Learned estimates of DFT results (not calculations):

RbSrB3H12 (Pna21, no. 33) by ML-hybrid DFT (HSE06) → estimated band gap 7.41 eV